Estimates from a network trained on simulations for known or invented materials

When orthorhombic CaCuScSeS2 in Cmcm is calculated with ML-r2SCAN meta-GGA, the conduction-band effective mass is 0.94 m_0.
When cubic Ba2Ta2O7 in Fd-3m is calculated with ML-r2SCAN meta-GGA, the conduction-band effective mass is 0.60 m_0.
When tetragonal Zn3S2F2 in P-4m2 is calculated with ML-r2SCAN meta-GGA, the conduction-band effective mass is 0.30 m_0.
When orthorhombic Cs2K2Si4P2O15 in Cmmm is calculated with ML-r2SCAN meta-GGA, the conduction-band effective mass is 0.52 m_0.
We ran ML-r2SCAN+rVV10 on monoclinic BaZn3Cd12Se16 in C2/m and found that its conduction-band effective mass is 0.137 m_0.
We ran ML-r2SCAN+rVV10 on triclinic C28H26N4S6 in P-1 and found that its conduction-band effective mass is 4.8 m_0.
We ran ML-r2SCAN+rVV10 on monoclinic FrCuAu2S2 in C2/m and found that its conduction-band effective mass is 0.39 m_0.
When tetragonal Pt8CrO4(SO4)7 in P-4 is calculated with ML-r2SCAN meta-GGA, the conduction-band effective mass is 7.2 m_0.
We ran ML-r2SCAN+rVV10 on C3H6LiClN4 in Pnma and found that its conduction-band effective mass is 4.3 m_0.
We ran ML-r2SCAN meta-GGA on monoclinic PbHBrF2 in P21/m and found that its conduction-band effective mass is 0.59 m_0.
When orthorhombic Y2TiO5 in Pnma is calculated with ML-r2SCAN meta-GGA, the conduction-band effective mass is 2.62 m_0.
When HgSr2O2Br2 in C2/m is calculated with ML-r2SCAN meta-GGA, the conduction-band effective mass is 0.49 m_0.
When triclinic C11H15N5O2 in P-1 is calculated with ML-r2SCAN+rVV10, the conduction-band effective mass is 6.9 m_0.
We ran ML-r2SCAN+rVV10 on monoclinic LuYO2(O2) in P21/m and found that its conduction-band effective mass is 1.42 m_0.
We ran ML-r2SCAN+rVV10 on Ag2BeGeS4 in I-4 and found that its conduction-band effective mass is 0.265 m_0.
We ran ML-r2SCAN+rVV10 on triclinic C19H12O2Se in P-1 and found that its conduction-band effective mass is 5.6 m_0.
We ran ML-r2SCAN meta-GGA on rhombohedral K2Sr5MgH22Ru4 in R3m and found that its conduction-band effective mass is 1.13 m_0.
When monoclinic trichromium tetroxide in P2/m is calculated with ML-r2SCAN+U, the conduction-band effective mass is 2.20 m_0.
We ran ML-r2SCAN meta-GGA on orthorhombic RbBeAg2BiF8 in Pna21 and found that its conduction-band effective mass is 1.60 m_0.
We ran ML-r2SCAN+rVV10 on RuI2Cl2 in Cmmm and found that its conduction-band effective mass is 1.71 m_0.
When orthorhombic BaIn2Sb2O7 in Pmc21 is calculated with ML-r2SCAN meta-GGA, the conduction-band effective mass is 0.68 m_0.
When monoclinic C12H8CaN2O6 in P21/c is calculated with ML-r2SCAN+rVV10, the conduction-band effective mass is 7.7 m_0.
We ran ML-r2SCAN+rVV10, without spin-orbit coupling, over all directions on monoclinic ordered MgMn3Te1.5Se2.5 in Pm and found that its conduction-band effective mass is 3.2 m_0.
We ran ML-r2SCAN meta-GGA on orthorhombic CsBaHfTaO6 in Cmcm and found that its conduction-band effective mass is 0.56 m_0.
We ran ML-r2SCAN+U on triclinic BaFe(CO3)2 in P-1 and found that its conduction-band effective mass is 6.6 m_0.
We ran ML-r2SCAN+U on tetragonal Ce3Gd3MoO15 in P-421m and found that its conduction-band effective mass is 30 m_0.
When monoclinic seleninyl difluoride in P21 is calculated with ML-r2SCAN+rVV10, the conduction-band effective mass is 2.23 m_0.
When orthorhombic SrLaAsH2 in Cmcm is calculated with ML-r2SCAN meta-GGA, the conduction-band effective mass is 0.38 m_0.
When Na6Li4TaSbO10 in C2/m is calculated with ML-r2SCAN, without spin-orbit coupling, over all directions, the conduction-band effective mass is 0.57 m_0.
When GdScH2Br2Cl2 in I-43m is calculated with ML-r2SCAN+rVV10, the conduction-band effective mass is 15.7 m_0.
When orthorhombic BaZn(TeO3)Br2 in Pnma is calculated with ML-r2SCAN meta-GGA, the conduction-band effective mass is 3.3 m_0.
We ran ML-r2SCAN meta-GGA on monoclinic K2SbTi3O12 in P21 and found that its conduction-band effective mass is 13.8 m_0.